Estimated by a model fitted to DFT

- SrF₂(111) on top of NaH(100): estimated r2SCAN+rVV10 work of separation 0.36 J m⁻²
- Pm-3m LaZn(110) on P63/mmc MnBi(10-10): estimated r2SCAN+rVV10 work of separation 1.53 J m⁻²
- TaRu(111) on top of In(001): estimated r2SCAN+rVV10 work of separation 3.11 J m⁻²
- P-3m1 Sb2Te(0001) on R-3m Ba3As2O8(0001): estimated r2SCAN+rVV10 (remark: this method failed a lab check: work of separation) work of separation 0.22 J m⁻²
- YGe(111) on top of ZnAl₂O₄(100): estimated r2SCAN+rVV10 (remark: this method failed a lab check: work of separation) work of separation 2.23 J m⁻²
- AuSn(101̄0) on top of TbAs(100): estimated r2SCAN+rVV10 work of separation 1.04 J m⁻²
- ThOSe(001) on top of NdOCl(001): estimated r2SCAN+rVV10 work of separation 0.76 J m⁻²
- P-4m2 AlInAs2(112) [zincblende (110)] on F-43m TiCoSb(110): estimated r2SCAN+rVV10 work of separation 2.27 J m⁻²
- YB₆(111) on top of LaCu₂(0001): estimated r2SCAN+rVV10 work of separation 2.21 J m⁻²
- tetragonal MoO₂(100) on top of AuSn(0001): estimated r2SCAN+rVV10 work of separation 0.78 J m⁻²
- P-3m1 La2O3(01-11) on R-3m Bi2GeTe4(0001): estimated r2SCAN+rVV10 work of separation 0.41 J m⁻²
- Ba₂ZnN₂(001) on top of ScF₃(100): estimated r2SCAN+rVV10 work of separation 0.49 J m⁻²
- Mo₃B₂(201) on top of Ag₂F(011̄1): estimated r2SCAN+rVV10 work of separation 2.43 J m⁻²
- RbLuSe₂(101̄4) on top of Cs₂PtC₂(101̄0): estimated r2SCAN+rVV10 work of separation 0.2 J m⁻²
- SrTiO₃(110) on top of CsH(110): estimated r2SCAN+rVV10 work of separation 0.76 J m⁻²
- TiSi(001) on top of rhombohedral MoS₂(0001): estimated r2SCAN+rVV10 (remark: this method failed a lab check: work of separation) work of separation 0.68 J m⁻²